Rough figures, taken from calculations and perturbed at random.

In the approximate r2SCAN meta-GGA description of the fluorine-vacancy pair (FO–VZr) in zircon (O4SiZr), the lowest energy found relative to the nearest pair (charge -3, 4.55 Å apart) is about 0.6 eV.
For the top of the highest hop in which the guest moves for vacancy-assisted diffusion of substitutional sulfur on nitrogen sites in cubic NTi (Fm-3m, no. 225, rock-salt), the approximate r2SCAN meta-GGA value is 3.6 eV.
For the gallium-lanthanum pair (GaAl–LaAl) in α-Al2O3 (R-3c, no. 167), the transition level below conduction band (+1/0) expected from approximate HSE06 hybrid DFT is 7.04 eV.
The approximate r2SCAN with HSE06 band edges result for the electron barrier of the Ni2Si/6H-SiC(000-1) contact (remark: this method failed its lab check) is 1.0 eV.
The approximate r2SCAN+rVV10 data give the work of separation for P42/n Zr3Ge(100) on I41md NbAs(001) as about 3.67 J/m².
The approximate r2SCAN+rVV10 with HSE06 band edges number for the hole barrier of InSe monolayer supported on ZrSiTe (remark: this method failed a lab check: a barrier's change between two contacts, against spectra) is about 2.1 eV.
